Estimated by a model fitted to DFT

β-YSF(0001) on a trigonal SrZn2As2(0001) substrate by estimated r2SCAN+rVV10 -> work of separation W_sep 0.81 J m-2
monoclinic niobium diantimonide (001) on an α-V2C(111) substrate by estimated r2SCAN+rVV10 -> work of separation W_sep 3.44 J m-2
C15 LuIr2(100) on a bcc lithium(100) substrate by estimated r2SCAN+rVV10 -> work of separation W_sep 2.79 J m-2
P42/mnm MoO2(001) on Fd-3m Y2Ti2O7(100) by estimated r2SCAN+rVV10 (remark: this method failed a lab check: work of separation) -> work of separation W_sep 1.99 J m-2
vanadium(110)/potassium magnesium fluoride (110) interface by estimated r2SCAN+rVV10 (remark: this method failed a lab check: a work of adhesion's change between two substrates) -> work of separation W_sep 0.8 J m-2
tetragonal trinickel phosphide (101) on a C40 tantalum digermanide (10-10) substrate by estimated r2SCAN+rVV10 -> work of separation W_sep 3.26 J m-2
P42/mnm IrO2(110) on Pm-3m TbHg(110) by estimated r2SCAN+rVV10 -> work of separation W_sep 4.29 J m-2
Cmc21 BaZnF4(010) on I4/mmm Nd2O2Te(103) by estimated r2SCAN+rVV10 -> work of separation W_sep 0.74 J m-2
tetragonal CoGa3(001) on a cubic lanthanum(111) substrate by estimated r2SCAN+rVV10 -> work of separation W_sep 2.87 J m-2
titanium disilicide (111) (Fddd) on an orthorhombic dinickel germanide (101) substrate by estimated r2SCAN+rVV10 -> work of separation W_sep 3.02 J m-2
cubic cobalt disilicide (110) on an orthorhombic yttrium monosilicide (010) substrate by estimated r2SCAN+rVV10 -> work of separation W_sep 2.44 J m-2
Pm-3m TiRu(100) on Pm-3m SrTiO3(110) by estimated r2SCAN+rVV10 (remark: this method failed a lab check: work of separation) -> work of separation W_sep 2.55 J m-2
hexagonal LaZn5(11-21) on an orthorhombic dicalcium germanide (100) substrate by estimated r2SCAN+rVV10 (remark: this method failed a lab check: work of separation) -> work of separation W_sep 1.52 J m-2
F-43m TiCoSb(110) on Fd-3m Lu2Ti2O7(110) by estimated r2SCAN+rVV10 -> work of separation W_sep 1.24 J m-2
β-Ta2N(0001) on a rhombohedral PtTe(0001) substrate by estimated r2SCAN+rVV10 -> work of separation W_sep 2.47 J m-2
tetragonal Cr5B3(001) on a cubic Mo3Ge(100) substrate by estimated r2SCAN+rVV10 -> work of separation W_sep 5.26 J m-2